Learned estimates of DFT results (not simulated directly):

ML-DFT-r2SCAN run on K2Zn2O3 [C2/m] finished: E_coh = 3.42 eV per atom
ML-DFT-r2SCAN run on CdAgAu [Pnma] finished: E_coh = 2.61 eV per atom
ML-DFT-r2SCAN run on V6NiPdPt4 [P21/m] finished: E_coh = 5.45 eV per atom
ML-r2SCAN+rVV10 run on MnSnMo2Se8 [Pmm2] finished: E_coh = 3.96 eV per atom
ML-DFT-r2SCAN run on Na4InRh3S8 [R-3m] finished: E_coh = 3.89 eV per atom
ML-r2SCAN+rVV10 run on K4BaI6 [P43212] finished: E_coh = 3.08 eV per atom
ML-DFT-r2SCAN run on Ti26FeCuSe50 [P3m1] finished: E_coh = 4.53 eV per atom
ML-DFT-r2SCAN run on Sr5Y2Pt17 [P-1] finished: E_coh = 5.61 eV per atom
ML-DFT-r2SCAN run on Na3Sb [Fm-3m] finished: E_coh = 1.97 eV per atom
ML-DFT-r2SCAN run on Zr15WO9N16 [R3] finished: E_coh = 7.10 eV per atom
ML-DFT-r2SCAN run on Li3Ac2LuSn3 [F-43m] finished: E_coh = 3.49 eV per atom
ML-DFT-r2SCAN run on Nb3WC8O4 [I4/mmm] finished: E_coh = 6.93 eV per atom
ML-r2SCAN+rVV10 run on TlCdIBr2 [Cm] finished: E_coh = 2.51 eV per atom
ML-r2SCAN+rVV10 run on Ta10Se5S14 [R3] finished: E_coh = 5.97 eV per atom
ML-DFT-r2SCAN run on KIr6GeY3 [P-6m2] finished: E_coh = 6.11 eV per atom
ML-r2SCAN+rVV10 run on Ca6Pu2Sb3Te [C2/m] finished: E_coh = 3.78 eV per atom